Estimates, from a fitted model

For each compound: ML-estimated Debye characteristic temperature [K]; ML-estimated volume per atom [Å³]; ML-estimated thermal conductivity [W m⁻¹ K⁻¹]
Mo7Pt3: 360 15.36 16
Rh4Au3: 270 15.20 41
Ga4Re2Te8: 180 28.7 2.2
Al2Ni: 490 14.57 90
P21/m NbCrS3: 320 17.44 2.5
TbAsPd: 260 19.48 2.3
Ba2Y: 130 50.4 5.1
CuIr2S0.3Cl3.7: 180 20.1 1.4
Y3Se4: 260 24.6 3.4
LaMg3Si: 360 23.9 2.1
Pnma MnAgAs: 230 17.85 1.5
Hf1.36Ni2Sn1.64: 320 16.84 13
Pnma TaAuSi: 310 15.83 12
RbMoC2O9: 250 15.11 1.7
PrPS: 340 22.0 2.3
Pd0.98Rh0.02: 280 14.87 64